# Machine-learning estimates for materials that may not exist (not calculations)

We ran ML-r²SCAN on FeH₂ (Pnma) and found that its vibrational free energy F_vib at T = 1000 K is -13 meV/atom.
We ran ML-r²SCAN on K₃(B₁₂H₁₂)I (R-3m) and found that its vibrational free energy F_vib at T = 1000 K is -19 meV/atom.
When FrLiCrO₄ (P1) is calculated with ML-r²SCAN, the vibrational free energy F_vib at T = 1000 K is -283 meV/atom.
We ran ML-r²SCAN on ordered Si₀.₇₅Sn₀.₂₅ (Cmcm) and found that its vibrational free energy F_vib at T = 1000 K is -306 meV/atom.
When SrFeNiCl₆ (P312) is calculated with ML-r2SCAN+U, the vibrational free energy F_vib at T = 1000 K is -409 meV/atom.
When MnUO₄ (Imma) is calculated with ML-r2SCAN+U, the vibrational free energy F_vib at T = 1000 K is -255 meV/atom.
We ran ML-r2SCAN+U on TaV₂GaBi₄PtO₁₇ (P-1) and found that its vibrational free energy F_vib at T = 1000 K is -254 meV/atom.
We ran ML-r²SCAN on SrLiAgSO (I4₁/amd) and found that its vibrational free energy F_vib at T = 1000 K is -359 meV/atom.
When Ge2B2O5 (P1) is calculated with ML-r²SCAN, the vibrational free energy F_vib at T = 1000 K is -149 meV/atom.
When BaH2 (Pnma) is calculated with ML-r²SCAN, the vibrational free energy F_vib at T = 1000 K is -180 meV/atom.
When Zn₂NBr (Pna2₁) is calculated with ML-r²SCAN, the vibrational free energy F_vib at T = 1000 K is -379 meV/atom.
We ran ML-r2SCAN+rVV10 on ScOCl (P1) and found that its vibrational free energy F_vib at T = 1000 K is -266 meV/atom.